1. R-3m PtCoO2(0001)/Pnma GeSe(100) stack: ML-r2SCAN+rVV10 (remark: this method failed a lab check) interfacial work of separation 3.3 J/m2
2. Y5BeAg3S6 in P4332: ML-r2SCAN intrinsic resistivity at 300 K 74 μΩ-cm
3. Ca3Cu3Ni6Ge2Rh14 in P4/mmm: ML-r2SCAN plasma frequency ωp 3.7 eV
4. Mo3Ag gate electrode on amorphous HfO2, with 7 interfacial O atoms per nm²: ML-r2SCAN (remark: a learned potential made the glass) work of separation W_sep without relaxation 2.6 J/m2
5. amorphous Si73Sc15Al12 oxynitride with 30% N: ML-r2SCAN (remark: a learned potential made the glass) estimated band gap including tail states 3.2 eV
6. tetragonal Sr2PtBiN in No. 123, (111) facet: ML-RPBE ΔE_H (RPBE) -0.3 eV
7. crystalline W3ZrN4 gate electrode on amorphous HfO2, with 7 interfacial O atoms per nm²: ML-r2SCAN (remark: a learned potential made the glass; this method failed a lab check) gate electrode EWF 4.8 eV
8. As(01-12)/1L ZrS3 contact: ML-r2SCAN+rVV10 ideal work of separation (unrelaxed) 0.3 J/m2
9. Bi(01-12)/1L GaTe contact: ML-r2SCAN+rVV10 with HSE06 band edges (remark: this method failed a lab check) Schottky barrier height for electrons 0.6 eV
10. 1L WSe2 channel with an amorphous B0.7Ti0.3O1.65 dielectric: ML-r2SCAN with hybrid band edges (remark: a learned potential made the glass; this method failed a lab check) electron injection barrier 0.5 eV
11. monoclinic K12Te5PdRu3O15 in No. 9: ML-r2SCAN G 14 GPa
12. tetragonal Ca4GeAs in No. 123: ML-r2SCAN bulk elastic modulus 40 GPa
13. Li2GeMnV2O8 in P-3, at 300 K: ML-r2SCAN+U isotopically pure lattice thermal conductivity 7 W/mK
14. orthorhombic Cs2Cd3Se4 in No. 72, V_Se (q = 0) defect, Se-rich growth conditions: ML-r2SCAN+rVV10 formation energy 2.6 eV
15. rhombohedral Mg4Sn3Te3Se4 in No. 160: ML-r2SCAN+rVV10 average LTC at 300 K excluding isotope scattering, from r2SCAN Boltzmann transport calculations 1.7 W/mK
16. rhombohedral Ag3CaNi6Nb2O6 in No. 160: ML-r2SCAN bulk elastic modulus 155 GPa